ML estimates for real and hypothetical materials (not calculations)

1. SrSbScF6 (P-31c): ML-HSE06 hybrid DFT predicted band gap 2.74 eV
2. hafnium tantalum silicide Hf2TaSi2 (P4/mbm, tetragonal), (111) face: ML-r2SCAN meta-GGA work function Φ 4.29 eV
3. I41/amd YSi2(101) on Cmcm InPO4(011): ML-r²SCAN+rVV10 (remark: this method failed a lab check) work of interfacial separation 1.84 J/m²
4. TlPuO3Br (P21/m, monoclinic): ML-r²SCAN+rVV10 effective mass of holes 3.3 m0
5. O-terminated diamond (110)/CoAl interface: ML-r²SCAN with HSE06 band edges (remark: this method failed a lab check) Schottky barrier to the conduction band 3.56 eV
6. cesium cadmium fluoride Cs6CdF8 (Fm-3m, cubic): ML-HSE06 hybrid DFT predicted band gap 6.29 eV
7. platinum tantalum sulfide Pt2TaS6 (P-1, triclinic): ML-r²SCAN+rVV10 (remark: without LO-TO splitting) highest phonon wavenumber at q = 0 (without LO–TO splitting) 415 1/cm
8. thallium praseodymium telluride TlPrTe2 (R-3m, rhombohedral), (0001) face: ML-r2SCAN meta-GGA surface energy per unit area 0.18 J/m²
9. scandium magnesium antimonide Sc2MgSb2 (P4/mbm, tetragonal): ML-r2SCAN meta-GGA modulus of rigidity (G) 41.1 GPa
10. Ba4Rh3C5 (C2/m): ML-optB86b-vdW predicted band gap 0.00 eV
11. C18H22CuN4O8S2 (P-1, triclinic): ML-r²SCAN+U (remark: without LO-TO splitting) highest phonon wavenumber at q = 0 (without LO–TO splitting) 3436 1/cm
12. Pr0.8Si0.2O1.6/4H-SiC heterojunction: ML-r²SCAN with hybrid band edges (remark: a learned potential made the glass; this method failed a lab check; 4f levels left out) electron tunneling barrier 0.73 eV
13. silver chromium vanadium sulfide Ag2CrV2S6 (C2/m, monoclinic): ML-r2SCAN meta-GGA modulus of rigidity (G) 17.1 GPa
14. Nb5Ru intermetallic (P-3m1, trigonal), (11-21) face: ML-r²SCAN+rVV10 work function Φ 3.92 eV
15. amorphous Nb76Ti9Ta8Si7 oxide: ML-r2SCAN meta-GGA (remark: a learned potential made the glass) zero-frequency dielectric constant 21.7
16. single-layer HfS2 in contact with In (101): ML-r²SCAN+rVV10 work of separation without relaxation 0.50 J/m²
17. barium calcium magnesium selenide BaCaMgSe3 (P3, trigonal): ML-GW (G0W0@r²SCAN) predicted band gap 3.87 eV
18. GeMn3O8 (R3): ML-r2SCAN meta-GGA bulk elastic modulus 193 GPa
19. strontium hafnium sulfide Sr4HfS6 (R-3c, rhombohedral): ML-r2SCAN meta-GGA bulk elastic modulus 49.9 GPa
20. MgS/In0.5625Ga0.4375As0.875P0.125 on AlAs0.6875Sb0.3125(001): ML-HSE06+SOC (remark: this method failed a lab check) band offset CBM(In0.5625Ga0.4375As0.875P0.125) − CBM(MgS) -1.05 eV
21. KSnSeS2 (P-1): ML-r²SCAN+rVV10 E_form -0.81 eV/atom
22. YS8O14 (Pbam, orthorhombic), neutral missing O atom, O-rich: ML-r2SCAN meta-GGA formation enthalpy 1.70 eV
23. P63/mmc Tc (0001) on a Fd-3m Si (100) substrate: ML-r²SCAN+rVV10 (remark: this method failed a lab check) work of interfacial separation 3.73 J/m²
24. a-Si0.87Mg0.13O1.31N0.37: an ML model of a learned potential dens. 2.50 g/cm^3